| Crystal | Symmetry | System | Method | Result |
|---|---|---|---|---|
| HfInS5Sc | No. 141 | - | ML-r2SCAN+rVV10 shifted to the HSE06 gap | optical absorption edge at 10 μm⁻¹ (direct transitions only) 3.12 eV |
| Al9Ca2Co6Ir3Ni3 | No. 65 | - | ML-r²SCAN | mean atomic volume 14.0 Å³/atom |
| PSbSe2Y4 | No. 10 | - | ML-r2SCAN+rVV10 | energy of the lowest plasmon mode 3.9 eV |
| F6Rb3Y | No. 139 | - | ML-r²SCAN | second-order elastic constant C11 57 GPa |
| Ag2AuF6Ga | No. 12 | - | ML-r²SCAN | energy separation to the next conduction band 2.64 eV |
| CdIn2P4Si | No. 82 | - | ML-r2SCAN+rVV10 | estimated smallest direct gap 1.57 eV |
| Au2BiGa2 | No. 194 | - | ML-r²SCAN | energy of the lowest plasmon mode 12.1 eV |
| Y2Ge2O7 | Fd-3m | Ca on Y's site | ML-r2SCAN, against HSE06's band edges | deepest defect level measured from the nearest band edge 1.12 eV |